Values estimated by a neural network for known or invented materials (not calculations)

formula & space group & theory & remark & result \\
\hline
Ti3Co2In3 & P-62m & ML-DFT (r2SCAN) & - & plasma frequency ω$_{p}$ 2.55 eV \\
amorphous SiO2/HfO2 with an oxide layer of 50% P and 50% Sc, at 10.9×10¹⁴ cations/cm² & - & ML-DFT (r2SCAN) & a learned potential made the glass; this method failed a lab check; the HfO2 is largely crystalline & threshold-voltage change (ΔV$_{TH}$) -0.279 V \\
CdS (110) (F-43m) covered by CdF$_{2}$ (111) (Fm-3m) & - & ML-r2SCAN+rVV10 with HSE06 band edges & - & valence-band offset (CdF$_{2}$ minus CdS) -3.06 eV \\
V$_{2}$MoSiO$_{6}$ & P1 & ML-r2SCAN+U & - & hole mass 5.9 m_0 \\